Throughout this document, values are a machine-learned model's estimates of what the named functional would produce, not calculations or measurements. Some random noise has been added.

When a lanthanum–indium defect pair (La$_{\mathrm{Zr}}$–In$_{\mathrm{Zr}}$) in zirconium(IV) silicate (ZrSiO$_{4}$) (No. 141) is treated with ML-estimated HSE06, the pairing energy (energy cost of separating the pair) for neutral pair from neutral constituents is 0.5 eV.
In the ML-estimated HSE06 description of a Cl–Br defect pair (Cl_O–Br_O) in α-quartz GeO2, the binding energy E_b for neutral defects (> 0 is attractive) is 0.3 eV.
Going by ML-estimated HSE06, the neutral-pair binding energy (positive when the pair is more stable than its separate neutral parts) for a defect pair in MoTe2 monolayer with substitutional phosphorus on the Mo site next to a vacant Te site should be about 2.2 eV.
The ML-estimated HSE06 functional places the binding energy (positive if they attract) (between neutral defects) for an O_i-Sc_i pair in zinc telluride (ZnTe) at about 2.98 eV.
ML-estimated HSE06 puts the complex binding energy (positive = bound) for neutral defects for the complex formed by a missing O atom and a Ga-on-Hf substitution in zircon-type hafnium silicate at 4.24 eV.
Q: What is the ML-estimated HSE06 pair binding strength (energy by which the neutral pair lies below its separate neutral constituents) for one scandium atom adsorbed on the sheet as a nearest neighbour of a single nickel adatom in MoTe2 monolayer? A: 1.62 eV.
Our ML-estimated HSE06 estimate of the complex binding energy for neutral pair from neutral constituents (positive means attraction) for the H$_{i}$–Zn$_{i}$ complex in anatase (titania) is 0.4 eV.
For $\mathrm{Na_{i}}$-$\mathrm{Zn_{Al}}$ in aluminum nitride, ML-estimated HSE06 gives the complex binding energy for neutral pair from neutral constituents (energy cost of separating the pair) as 5.00 eV.
In the case of the chlorine–lithium complex (ClS–LiW) in 2H-WS₂ (P6₃/mmc), the Eb (isolated defects minus complex) for neutral defects from ML-estimated HSE06 is 2.1 eV.
With ML-estimated HSE06, the pair binding energy (neutral pair from neutral constituents, positive means attraction) for the (S(O)–Mo(Y)) defect complex in cubic Y2O3 (Ia-3) is about 1.19 eV.
Q: What is the ML-estimated HSE06 binding energy (neutral pair from neutral constituents, > 0 is attractive) for Mg on B's site next to interstitial Na in cubic BAs (F-43m)? A: 2.8 eV.
As for a defect pair of an As-for-O substitution and a Ga-for-Cu substitution in cuprite (red copper oxide), the complex binding energy (neutral pair from neutral constituents, positive if bound) with ML-estimated HSE06 comes out at 1.19 eV.
We report the ML-estimated HSE06 E<sub>b</sub> (neutral pair from neutral constituents, positive if bound) for a defect pair of a beryllium substitutional on molybdenum and a carbon substitutional on sulfur in molybdenite (MoS<sub>2</sub>) (P6<sub>3</sub>/mmc, hexagonal) as 1.0 eV.
